Surrogate-model predictions

Q: What does surrogate r2SCAN+rVV10 give for the MgAs<sub>4</sub>(101) [P4<sub>1</sub>2<sub>1</sub>2]/La<sub>2</sub>Si<sub>2</sub>O<sub>7</sub>(001) [P2<sub>1</sub>/c] interface?
A: The work of separation is 1 J/m².

Q: What does surrogate r2SCAN+rVV10 give for the CaSO<sub>4</sub>(010) [Cmcm]/Na<sub>4</sub>OI<sub>2</sub>(001) [I4/mmm] interface?
A: The work of separation is 0.2 J/m².

Q: What does surrogate r2SCAN+rVV10 give for the NbIr<sub>3</sub>(110) [Pm-3m]/CuAlSe<sub>2</sub>(110) [I-42d] interface (remark: this method failed a lab check: work of separation)?
A: The work of separation is 2.7 J/m².

Q: What does surrogate r2SCAN+rVV10 give for the AgGaS<sub>2</sub>(101) [I-42d]/SrHfO<sub>3</sub>(010) [Pnma] interface?
A: The work of separation is 1 J/m².

Q: What does surrogate r2SCAN+rVV10 give for the Zr<sub>3</sub>Al<sub>3</sub>C<sub>5</sub>(0001) [P6<sub>3</sub>/mmc]/NdTe(100) [Fm-3m] interface?
A: The work of separation is 1.3 J/m².

Q: What does surrogate r2SCAN+rVV10 give for Pm-3m Pd3Sn(111) on Pm-3m Ti3InN(111)?
A: The work of separation is 3.9 J/m².

Task: estimate the surrogate r2SCAN+rVV10 result for Ni(001) in contact with Si-terminated W<sub>5</sub>Si<sub>3</sub>(110) (remark: this method has passed no lab check, and failed one on pairs that react).
Answer: work of separation 4.5 J/m²

Task: estimate the surrogate r2SCAN+rVV10 result for the Sr<sub>3</sub>V<sub>2</sub>O<sub>8</sub>(01-12) [R-3m]/KF(100) [Fm-3m] interface.
Answer: work of separation 0.5 J/m²

Task: estimate the surrogate r2SCAN+rVV10 result for the Mg(10-10) [P6<sub>3</sub>/mmc]/LaNbO<sub>4</sub>(22-1) [C2/c] interface (remark: this method failed a lab check: work of separation).
Answer: work of separation 1 J/m²

Task: estimate the surrogate r2SCAN+rVV10 result for Fm-3m PrH2(111) on Fd-3m Fe3O4(111).
Answer: work of separation 2.1 J/m²

Task: estimate the surrogate r2SCAN+rVV10 result for the Li<sub>3</sub>N(10-10) [P6/mmm]/ZrO<sub>2</sub>(111) [Fm-3m] interface.
Answer: work of separation 0.7 J/m²

Q: What does surrogate r2SCAN+rVV10 give for Pa-3 RuS2(100) on I-42d ZnSiAs2(100)?
A: The work of separation is 1 J/m².

Task: estimate the surrogate r2SCAN+rVV10 result for the Ru(10-11) [P6<sub>3</sub>/mmc]/HfZrO<sub>4</sub>(001) [P2<sub>1</sub>] [ferroelectric hafnia (100)] interface (remark: this method failed a lab check: work of separation).
Answer: work of separation 1.8 J/m²

Q: What does surrogate r2SCAN+rVV10 give for Pm-3m ScPd3(100) on I4/mcm Hf2Si(001)?
A: The work of separation is 4.8 J/m².

Task: estimate the surrogate r2SCAN+rVV10 result for the CaMg<sub>2</sub>As<sub>2</sub>(0001) [P-3m1]/PbS(111) [Fm-3m] interface.
Answer: work of separation 0.8 J/m²

Q: What does surrogate r2SCAN+rVV10 give for the CaMg<sub>2</sub>As<sub>2</sub>(10-11) [P-3m1]/AgAlSe<sub>2</sub>(110) [I-42d] interface?
A: The work of separation is 0.6 J/m².

Task: estimate the surrogate r2SCAN+rVV10 result for the AgScSe<sub>2</sub>(10-12) [P-3m1]/CaUO<sub>4</sub>(01-12) [R-3m] interface.
Answer: work of separation 0.8 J/m²

Q: What does surrogate r2SCAN+rVV10 give for the Ti(10-10) [P6<sub>3</sub>/mmc]/CaTi<sub>2</sub>O<sub>4</sub>(021) [Cmcm] interface?
A: The work of separation is 3.8 J/m².

Q: What does surrogate r2SCAN+rVV10 give for the LuMg(100) [Pm-3m]/TaB<sub>2</sub>(0001) [P6/mmm] interface?
A: The work of separation is 4.6 J/m².

Task: estimate the surrogate r2SCAN+rVV10 result for the Ta<sub>2</sub>B(101) [I4/mcm]/W(110) [Im-3m] interface.
Answer: work of separation 5 J/m²

Q: What does surrogate r2SCAN+rVV10 give for the CdF<sub>2</sub>(110) [Fm-3m]/La<sub>3</sub>TaO<sub>7</sub>(001) [Cmcm] interface?
A: The work of separation is 2 J/m².

Q: What does surrogate r2SCAN+rVV10 give for the Al<sub>4</sub>C<sub>3</sub>(0001) [R-3m]/CaI<sub>2</sub>(0001) [P-3m1] interface?
A: The work of separation is 0.2 J/m².

Q: What does surrogate r2SCAN+rVV10 give for Pca21 ZrO2(110) on C2/c LiTa3O8(110)?
A: The work of separation is 2.3 J/m².

Task: estimate the surrogate r2SCAN+rVV10 result for the YPt<sub>2</sub>(100) [Fd-3m]/MoS<sub>2</sub>(0001) [P6<sub>3</sub>/mmc] interface (remark: this method failed a lab check: work of separation).
Answer: work of separation 1.3 J/m²